Please note that all values here are machine-learned estimates of the indicated method's results, not actual calculations or measurements. Some random noise has been added.

The entry for the Ru–Al complex (Ru<sub>Si</sub>–Al<sub>i</sub>) in diamond cubic Si records the ML-estimated HSE06 hybrid DFT pairing energy (neutral defects, positive if bound) as 2.7 eV.
The ML-estimated HSE06 hybrid DFT prediction for the binding energy of the added interstitial of the defect in silicon-I made by adding the Co interstitial to the dopant-decorated vacancy Ga2V (remark: all defects neutral) is 2.7 eV.
We consider the iron–beryllium complex (Fe_Si–Be_Si) in diamond cubic silicon (Fd3̄m), for which the ML-estimated HSE06 hybrid DFT Eb (neutral pair from neutral constituents, positive = bound) is 0.7 eV.
The complex binding energy (energy cost of separating the pair) for neutral defects obtained with ML-estimated HSE06 hybrid DFT for the Se_Ge–As_Ge center in diamond-cubic Ge is 1.0 eV.
Modelling an interstitial Pd atom held at the vacancy-dopant cluster SnV in diamond cubic Si (Fd-3m) with ML-estimated HSE06 hybrid DFT, one finds that the trapping energy (energy released when the neutral cluster binds one more neutral interstitial) is 3.37 eV.
ML-estimated HSE06 hybrid DFT trapping energy (energy released when the neutral cluster binds one more neutral interstitial) for interstitial Cu trapped by a single B3V defect in Si: 2.69 eV.
The attachment energy (one extra neutral interstitial joining a neutral cluster, positive if bound) obtained with ML-estimated HSE06 hybrid DFT for Ni at an interstitial site trapped by the C2V complex in diamond cubic Si (Fd-3m) is about 2.8 eV.
According to ML-estimated HSE06 hybrid DFT, the capture energy (drop in energy on adding one neutral interstitial to the neutral cluster) for interstitial Ni trapped by the dopant-decorated vacancy Mg4V in diamond cubic Si (Fd-3m) equals 1.7 eV.
The ML-estimated HSE06 hybrid DFT data give the binding energy (positive if they attract) (between neutral defects) for the Mn-Nb pair (Mn_i–Nb_Ge) in zinc-blende Si0.5Ge0.5 (chemically ordered alloy) as 1.28 eV.
With exchange and correlation described by ML-estimated HSE06 hybrid DFT, the trap binding energy (last interstitial only, all species neutral, positive if trapped) for W at an interstitial site added to a vacancy whose nearest neighbours include one Ge in elemental silicon-I is 3.3 eV.
Estimated attachment energy (one extra neutral interstitial joining a neutral cluster, positive if bound) for a vacant site bordered by four Sn in substitutional positions in diamond cubic Si after capturing a single Nb interstitial (ML-estimated HSE06 hybrid DFT): 1.75 eV.
For the cluster binding energy (isolated neutral vacancy and dopants minus the neutral cluster) of a vacancy whose nearest neighbours include one N and three B in Ge, ML-estimated HSE06 hybrid DFT yields 2.09 eV.
Using ML-estimated HSE06 hybrid DFT, we find that the binding energy (neutral defects, isolated defects minus complex) for As on Si's site next to interstitial Mn in diamond cubic Si (Fd-3m) is about 0.6 eV.
Applied to the complex formed when an interstitial Na atom joins a complex of one vacancy and four Mg on adjoining lattice sites in Si, ML-estimated HSE06 hybrid DFT gives the interstitial detachment energy (cost of moving the added interstitial far from the cluster, all species neutral) as about 1.8 eV.
